# Neural-network predictions for real and hypothetical materials

[ML-r2SCAN+rVV10] CdInPTe (space group R3m, rhombohedral): isotope-pure κph at T = 300 K, averaged over directions (BTE, r2SCAN) = 8.3 W m-1 K-1
[ML-r2SCAN, without spin-orbit coupling, over all directions] Y2CdSiSeS3 (space group Cm, monoclinic): conduction-band effective mass = 0.48 m_e
[ML-r²SCAN] AgWAsO6 (space group P-31c, trigonal): conduction-band effective mass = 0.70 m_e
[ML-HSE06] SrSi7P10 (space group P1, triclinic), point defect Pd_Sr (remark: further charges may be stable): (+/0) charge transition level above the VBM = 0.25 eV
[ML-HSE06] glassy Si17.3Al8.8La6Ta3.2O64.7 (remark: a learned potential made the glass): predicted band gap including tail states = 5.51 eV
[ML-r2SCAN+rVV10] Ca3Al4Te10Mo9S12 (space group P-1, triclinic): G = 27.7 GPa
[ML-r2SCAN+rVV10] amorphous Sr91B9 oxide (remark: a learned potential made the glass): mass density ρm = 4.34 g/cm^3
[ML-r²SCAN] La (space group P63/mmc, hexagonal), isolated Zr impurity: solution energy E_sol (elemental solute reference) = 0.65 eV
[ML-r²SCAN] NbInO2(10-10) surface (space group P63/mmc, hexagonal): E_surf = 1.01 J/m²
[ML-r2SCAN+rVV10] CsSi3As3 (space group Pmn21, orthorhombic): isotope-pure κph at T = 300 K, averaged over directions (BTE, r2SCAN) = 2.82 W m-1 K-1
[ML-r²SCAN] IrPd2Pt9 (space group P4/mmm): predicted band gap = 0.00 eV
[ML-RPBE] GdV6Sn6(11-21) surface (space group P6/mmm, hexagonal): RPBE adsorption energy of N = -1.81 eV
[ML-HSE06] ZnV2O6 (space group C2221, orthorhombic): static dielectric constant ε0 = 7.7
[ML-r²SCAN] BaSrZnGe(331) surface (space group F-43m, cubic): work function φ = 2.44 eV
[ML-r2SCAN+rVV10 with HSE06 band edges] F-43m BeSe(110)/Fd-3m Al(111) heterostructure: valence band offset of BeSe with respect to Al = -1.18 eV
[ML-r²SCAN] CaRh4Zn8 (space group I4/mmm): ρ(300 K) = 14.2 μΩ·cm